Rough figures, taken from calculations and perturbed at random

A complex of a magnesium atom occupying a titanium lattice site and a niobium atom occupying a titanium lattice site (MgTi–NbTi) in rutile TiO2 was studied in approximate HSE (remark: sensitive to the host's soft mode), where its binding energy E_b (positive if bound) for Fermi level in the middle of the gap equals -0.1 eV.
Within approximate HSE, a complex of a boron substitutional and a cobalt interstitial defect (B_Si–Co_i) in Si is found to have a binding energy E_b (positive if bound) for B_Si (q = -1) + Co_i (q = +1) -> (B_Si–Co_i) (q = 0) of 0.62 eV.